Output of a DFT surrogate for known or invented materials (not first-principles results):

Formula & Symmetry & System & Functional & Remark & Result \\
\hline
Cu$_2$Ge$_3$Ga & Cmmm, orthorhombic & - & ML-r2SCAN & - & ΔE$_f$ 0.11 eV/atom \\
nickel germanide (210) covered by molybdenum(110) & - & - & ML-r2SCAN+rVV10 & this method failed a lab check & work of separation (WoS) 3.52 J m⁻² \\
amorphous Ni$_{58}$Hf$_{42}$ alloy & - & - & ML-r2SCAN & a learned potential made the glass; the modulus is about 15% above a fully relaxed glass's & Young's modulus E 107 GPa \\
V$_4$AuSnC$_2$ & P-6m2, hexagonal & - & ML-r2SCAN & - & ħω_p 3.16 eV \\
amorphous Sr49K30B21 oxide & - & - & ML-r2SCAN & a learned potential made the glass & DC dielectric constant 10.7 \\
TiV7Si4C & I41/acd & (001) surface & ML-r2SCAN & - & E$_{vac}$ − E$_F$ 3.92 eV \\
a-SiO$_2$/actinium oxide/a-HfO$_2$ heterostructure & - & - & ML-r2SCAN & a learned potential made the glass; this method failed a lab check; the HfO2 is largely crystalline & threshold voltage shift ΔV$_{th}$ -0.599 V \\
W$_6$OsIr & Pmm2, orthorhombic & (100) facet & ML-r2SCAN & - & surface energy per unit area 3.16 J m⁻² \\
rhombohedral RbLuSe$_2$(11-20) on top of cubic zinc selenide (110) & - & - & ML-r2SCAN+rVV10 & this method failed a lab check & work of interfacial separation 0.51 J m⁻² \\
indium tantalate (010) covered by barium(110) & - & - & ML-r2SCAN+rVV10 & this method failed a lab check & work of separation (WoS) 1.93 J m⁻² \\
zircon gadolinium orthovanadate & - & P$_\text{O}$ & ML-r2SCAN with HSE06 band edges & further charges may be stable & (-1/0) thermodynamic transition level above the valence band edge 3.34 eV \\
Na$_2$SbPuTe$_4$ & P2/m, monoclinic & - & ML-HSE06 & - & estimated band gap E$_g$ 1.37 eV \\